{"formula": "Ta5CoSi2", "sg": "I4/mcm", "xc": "ML-r²SCAN", "bulk resistivity at room temperature [uOhm cm]": 73}
{"formula": "Hf5CN4", "sg": "R-3m, No. 166", "xc": "ML-r²SCAN", "bulk resistivity at room temperature [uOhm cm]": 16.4}
{"formula": "hafnium antimonide Hf3Sb", "sg": "Pm-3n, No. 223", "xc": "ML-r²SCAN", "bulk resistivity at room temperature [uOhm cm]": 78}
{"formula": "ZrMo2", "sg": "Fd-3m", "xc": "ML-r²SCAN", "bulk resistivity at room temperature [uOhm cm]": 12.7}
{"formula": "calcium niobium oxide CaNb7O9", "sg": "P4/mmm, No. 123", "xc": "ML-r²SCAN", "bulk resistivity at room temperature [uOhm cm]": 47}
{"formula": "Ti9Ga4Ge3N2O3", "sg": "R-3, No. 148", "xc": "ML-r²SCAN", "bulk resistivity at room temperature [uOhm cm]": 86}
{"formula": "LaSc4Zn5 intermetallic", "sg": "P-3, No. 147", "xc": "ML-r²SCAN", "bulk resistivity at room temperature [uOhm cm]": 67}
{"formula": "barium zinc silicide Ba2ZnSi3", "sg": "Imm2, No. 44", "xc": "ML-r²SCAN", "bulk resistivity at room temperature [uOhm cm]": 60}